Surrogate-model predictions

| crystal | theory | remark | work of separation [J m-2] |
|---|---|---|---|
| Pnna SnWO4(010) on Pcca BiGaO3(001) | surrogate r²SCAN+rVV10 | - | 0.62 |
| Mg(0001) on a HfN(001) substrate | surrogate r²SCAN+rVV10 | this method has passed no lab check, and failed one on pairs that react | 1.41 |
| Im-3m K(110) on top of Pm-3m PdCu3(100) | surrogate r²SCAN+rVV10 | - | 1.22 |
| Fd-3m HfMo2(110) on top of Ama2 Sr2SnS4(100) | surrogate r²SCAN+rVV10 | this method failed a lab check: work of separation | 2.45 |
| I4/m Nb21S8(100) on top of Pm-3m TmIn3(100) | surrogate r²SCAN+rVV10 | - | 2.37 |
| P6_3/mcm Ta5N6(0001) on top of Im-3m Mo(111) | surrogate r²SCAN+rVV10 | - | 3.48 |
| P6_3/mmc CaIn2P2(10-10) on top of Cmc2_1 BaZnF4(010) | surrogate r²SCAN+rVV10 | - | 0.44 |
| P4/mbm Mo3B2(110) on top of Cmcm FeAl6(100) | surrogate r²SCAN+rVV10 | - | 4.17 |
| Pa-3 PdAs2(111) on Fm-3m Li2Se(111) | surrogate r²SCAN+rVV10 | this method failed a lab check: work of separation | 0.87 |
| Cmcm ZrGe2(010) on I41md TaAs(001) | surrogate r²SCAN+rVV10 | - | 4.39 |
| Cmcm TiSi2(010) on top of I4/mmm Y2BiO2(001) | surrogate r²SCAN+rVV10 | - | 2.77 |
| Cmcm SrSn(010) on R3m InGaZnO4(11-20) | surrogate r²SCAN+rVV10 | this method failed a lab check: work of separation | 1.29 |